Machine-learning estimates, not calculations

O on S's site next to Sr on Mo's site in 2H-MoS2 (P63/mmc) was studied in ML-estimated HSE06, where its binding energy Eb for neutral pair from neutral constituents (> 0 is attractive) equals 1.18 eV.

The complex formed by a W-for-Zr substitution and an In-for-Zr substitution in monoclinic ZrO2 (#14) was studied in estimated HSE06, where its binding energy Eb for EF at midgap (> 0 is attractive) equals 0.6 eV.

Within surrogate HSE06, the complex formed by interstitial vanadium and a Ti-for-Ga substitution in zinc-blende GaAs (#216) is found to have a binding energy Eb for neutral pair from neutral constituents (> 0 is attractive) of 0.55 eV.

The complex formed by interstitial C and a Na-for-Hf substitution in monoclinic HfO2 (#14) was studied in estimated HSE06, where its binding energy Eb for Na_Hf³⁻ + C_i²⁺ -> (Na_Hf–C_i)⁻ (> 0 is attractive) equals 2.84 eV.

The complex formed by interstitial N and a N-for-O substitution in monoclinic Ga2O3 was studied in estimated HSE06, where its binding energy Eb for N_O⁺ + N_i⁺ -> (N_O–N_i)²⁺ (> 0 is attractive) equals 1.17 eV.

Within estimated HSE06, the complex formed by interstitial Ga and interstitial Be in wurtzite GaN is found to have a binding energy Eb for EF at midgap (> 0 is attractive) of -1.39 eV.

The complex formed by a Sb-for-C substitution and a Ga-for-C substitution in 4H-SiC was studied in ML-estimated HSE06, where its binding energy Eb for neutral pair from neutral constituents (> 0 is attractive) equals 2.3 eV.

The complex formed by interstitial N and substitutional Si in diamond-cubic Ge was studied in estimated HSE06, where its binding energy Eb for EF at the VBM (> 0 is attractive) equals 0.5 eV.

The complex formed by an Y-for-Al substitution and a Cl-for-O substitution in theta-Al2O3 was studied in surrogate HSE06, where its binding energy Eb for neutral pair from neutral constituents (> 0 is attractive) equals 0.47 eV.

The complex formed by interstitial vanadium and interstitial Na in cubic In2O3 was studied in ML-estimated HSE06, where its binding energy Eb for Na_i⁺ + vanadium_i⁺ -> (Na_i–vanadium_i)²⁺ (> 0 is attractive) equals -0.18 eV.

S on Si's site next to interstitial Cu in diamond cubic Si (Fd-3m) was studied in ML-predicted HSE06, where its binding energy Eb for neutral pair from neutral constituents (> 0 is attractive) equals 1.14 eV.

Interstitial C next to interstitial Cr in beta-Si3N4 (P63/m) was studied in ML-HSE06, where its binding energy Eb for C_i⁰ + Cr_i⁺ -> (C_i–Cr_i)⁺ (> 0 is attractive) equals 1.9 eV.